Estimated by a model fitted to DFT

{"compound": "TeO2(110) (P41212) with a PbI2(0001) (P63mc) [4H polytype] overlayer", "method": "ML-r2SCAN+rVV10", "work of separation [J/m²]": 0.2}